# Surrogate-model predictions for materials that may not exist

## amorphous Zn74Sn17Ga9 oxide
ML-r2SCAN+rVV10 results
remark: a learned potential made the glass
gravimetric density: 5.82 g/cm^3

## CdHCl [P21/c]
ML-optB86b-vdW results
estimated energy band gap: 2.29 eV

## Rb₃GdCl₆ [C2, monoclinic]
ML-r2SCAN+rVV10 results
m_h*: 11.1 m_0

## Cs4K2CaSi2O8 [P42/mnm]
ML-r2SCAN and HSE06 results
high-frequency relative permittivity: 2.72